According to ML-r²SCAN, Ba<sub>4</sub>Y<sub>3</sub>Hf<sub>8</sub>ScN<sub>16</sub> (C2/m) has a shear modulus of 114 GPa. According to ML-r²SCAN, Co<sub>2</sub>Mn<sub>4</sub>O<sub>11</sub> (R3m) has a predicted band gap of 0.60 eV. According to ML-r2SCAN+rVV10, Sr<sub>2</sub>As<sub>2</sub>Po<sub>3</sub>(01-15) surface (R-3m) has a work function of 4.10 eV. At the ML-HSE level, a titanium-on-aluminum substitution (Ti<sub>Al</sub>) in La<sub>4</sub>Al<sub>8</sub>Sb<sub>3</sub>As<sub>9</sub> (Cmc2<sub>1</sub>) (remark: further charges may be stable) shows a transition level above valence band (0/-1) of 0.89 eV. At the ML-HSE level, La<sub>6</sub>RhAu<sub>2</sub> (P2<sub>1</sub>/c) shows a predicted band gap of 0.00 eV. At the ML-HSE06+SOC level, Al0.25Ga0.75As/GaAs0.9375P0.0625 on AlAs0.75P0.25(001) (remark: this method failed a lab check) shows a hole barrier from the first layer into the second of -0.12 eV. According to ML-HSE06+SOC, the In<sub>x</sub>Al<sub>1−x</sub>As (x = 0.3125)/Zn<sub>x</sub>Cd<sub>1−x</sub>Se (x = 0.5) heterojunction on a (110) InP substrate (remark: this method failed a lab check) has an electron barrier from the first layer into the second of -0.59 eV. At the ML-r²SCAN level, the Al(W) alloy at 900 K shows a free energy of segregation to grain boundaries of -0.34 eV.